1. FeW2O6 in Immm: ML-DFT (r2SCAN) shear modulus 105 GPa
2. Ba8Bi5Te in #82: ML-DFT (r2SCAN) shear modulus 13.8 GPa
3. LiTaW3N6 in P6322: ML-DFT (r2SCAN) shear modulus 163 GPa
4. Th3Sc10GaAg3 in #59: ML-DFT (r2SCAN) shear modulus 34.2 GPa